Neural-network predictions.

Crystal  Symmetry  Case  Functional  Ionization energy [eV]
NiZn4O5  P3m1  (11-20) surface  ML-r2SCAN  5.4
ZnNi(CO3)2  R-3  (10-14) surface  ML-r2SCAN+U+rVV10  7.0
Be1 O2 Rb2(011)  P21/c, #14  -  ML-r2SCAN  2.6
RbCdScTe3  Cmcm  (010) surface  ML-r2SCAN+rVV10  2.9